Estimated by a model fitted to DFT

formula & method & work of interfacial separation [J m-2] \\
\hline
Fm-3m Pt(111)/P-6m2 LiPd(10-11) & ML-predicted r2SCAN+rVV10 & 3.48 \\
Pm-3m MgPd(111)/Fm-3m PtSn2(111) & ML-predicted r2SCAN+rVV10 & 2.51 \\
Pm-3m ZrRu(110) on Fm-3m ScS(100) & ML-predicted r2SCAN+rVV10 & 2 \\
Cmcm LaRh(111)/P6_3/mmc C(0001) & ML-predicted r2SCAN+rVV10 & 0.61 \\